Machine-learning estimates, not calculations

{"compound": "cubic niobium carbide (100)/bcc tungsten(110) interface", "method": "estimated r2SCAN+rVV10", "work of separation [J/m²]": 3.93}
{"compound": "hexagonal rhenium(0001)/fcc silver(100) interface", "method": "estimated r2SCAN+rVV10", "work of separation [J/m²]": 3.16}
{"compound": "pyrite-type palladium diantimonide (100)/hexagonal tungsten mononitride (10-10) interface", "method": "estimated r2SCAN+rVV10", "work of separation [J/m²]": 0.87}
{"compound": "orthorhombic Zr3AlN(001)/hcp osmium(10-10) interface", "method": "estimated r2SCAN+rVV10", "work of separation [J/m²]": 4.57}
{"compound": "hexagonal YCu5(10-10)/B2 TiRe(100) interface", "method": "estimated r2SCAN+rVV10", "work of separation [J/m²]": 4.04}
{"compound": "tetragonal Nb5Te4(110)/β′-TaRu(101) interface", "method": "estimated r2SCAN+rVV10", "work of separation [J/m²]": 2.14}
{"compound": "orthorhombic copper germanium telluride (010)/pyrochlore gadolinium titanate (110) interface", "method": "estimated r2SCAN+rVV10", "remark": "this method failed a lab check: work of separation", "work of separation [J/m²]": 0.43}
{"compound": "Fm-3m LaTe(100) on P21/c Ba3P14(010)", "method": "estimated r2SCAN+rVV10", "remark": "this method failed a lab check: work of separation", "work of separation [J/m²]": 0.89}
{"compound": "I4/mmm MoSi2(110) on Fm-3m YB12(100)", "method": "estimated r2SCAN+rVV10", "work of separation [J/m²]": 3.17}
{"compound": "hexagonal Zr5Si3(10-10)/hexagonal praseodymium bromide (10-11) interface", "method": "estimated r2SCAN+rVV10", "remark": "this method failed a lab check: work of separation", "work of separation [J/m²]": 1.46}
{"compound": "tetragonal Mo3B2(201)/monoclinic barium bismuthate (010) interface", "method": "estimated r2SCAN+rVV10", "remark": "this method failed a lab check: work of separation", "work of separation [J/m²]": 3.14}
{"compound": "fcc copper(111)/hexagonal palladium monotelluride (0001) interface", "method": "estimated r2SCAN+rVV10", "work of separation [J/m²]": 2.33}
{"compound": "rhombohedral aluminum fluoride (10-14)/cubic silver oxide (110) interface", "method": "estimated r2SCAN+rVV10", "work of separation [J/m²]": 0.76}
{"compound": "tetragonal copper dialuminide (110)/rhombohedral gallium oxide (01-12) interface", "method": "estimated r2SCAN+rVV10", "remark": "this method failed a lab check: work of separation", "work of separation [J/m²]": 2.08}
{"compound": "trigonal lanthanum oxide (01-11)/trigonal CaCd2Sb2(0001) interface", "method": "estimated r2SCAN+rVV10", "work of separation [J/m²]": 0.68}
{"compound": "Pm-3m YMg(110) on P-62m Pt2Ge(10-10)", "method": "estimated r2SCAN+rVV10", "work of separation [J/m²]": 3.87}
{"compound": "niobium(110) in contact with corundum-structured gallium oxide (0001)", "method": "estimated r2SCAN+rVV10", "remark": "this method failed a lab check: a work of adhesion's change between two substrates", "work of separation [J/m²]": 1.94}
{"compound": "Pm-3m YbHg(111) on P63/mmc Cr2AlC(0001)", "method": "estimated r2SCAN+rVV10", "work of separation [J/m²]": 2.6}
{"compound": "titanium dioxide (112) (I41/amd)/cubic copper tantalum sulfide (100) interface", "method": "estimated r2SCAN+rVV10", "work of separation [J/m²]": 0.54}
{"compound": "orthorhombic BiTi8O7(010)/hexagonal niobium nitride (10-11) interface", "method": "estimated r2SCAN+rVV10", "work of separation [J/m²]": 2.96}
{"compound": "body-centered tetragonal indium(101)/cubic silver bromide (110) interface", "method": "estimated r2SCAN+rVV10", "remark": "this method failed a lab check: work of separation", "work of separation [J/m²]": 0.8}
{"compound": "hexagonal niobium disilicide (0001)/AlB2-type ThNi2(0001) interface", "method": "estimated r2SCAN+rVV10", "work of separation [J/m²]": 4.59}
{"compound": "I4/mcm Ta5Si3(110) on Fd-3m MgCu2(100)", "method": "estimated r2SCAN+rVV10", "work of separation [J/m²]": 3.65}
{"compound": "tetragonal titanium aluminide (110)/orthorhombic antimony selenide (101) interface", "method": "estimated r2SCAN+rVV10", "remark": "this method failed a lab check: work of separation", "work of separation [J/m²]": 1.63}